Estimates, from a fitted model

Inset: Mn2.63Fe0.03Rh5Si2; ML-estimated polycrystalline shear modulus = 81 GPa.
Inset: CF₂Fe₂; ML-estimated C_33 = 134 gigapascals.
Inset: Si₃N₃.₈₈C₀.₁₂; ML-estimated ion-clamped dielectric constant = 3.70.
Inset: AlCFO₄Pb₂; ML-estimated volume per atom V₀ = 13.89 Å³.
Inset: Ba₀.₅₆Sr₀.₄₄TiO₃; ML-estimated smallest direct gap = 3.68 eV.
Inset: SnS1.6Se0.4; ML-estimated thermal conductivity = 2.79 W/m·K.
Inset: Ag2PdN4O12; ML-estimated volume per atom V₀ = 12.86 Å³.
Inset: Mg₂Nb₃Se₁₄Y₃; ML-estimated ion-clamped dielectric constant = 7.6.
Inset: Sc₁.₉₂Co₀.₀₈S₃; ML-estimated energy gap = 2.5 electron-volts.
Inset: Cs₂O₂Sn; ML-estimated bulk modulus B = 20.8 GPa.
Inset: O₇Se₂Zn₂; ML-estimated smallest direct gap = 6.14 eV.
Inset: O₂SeY₂; ML-estimated energy gap = 3.6 electron-volts.
Inset: Li₀.₉K₀.₁SbSe₂; ML-estimated energy gap = 0.9 electron-volts.
Inset: SrFe3Pd; ML-estimated Debye temperature θ_D = 256 kelvin.
Inset: AlAs0.88Sb0.12; ML-estimated energy gap = 1.9 electron-volts.
Inset: GdCoO3; ML-estimated bulk modulus B = 177 GPa.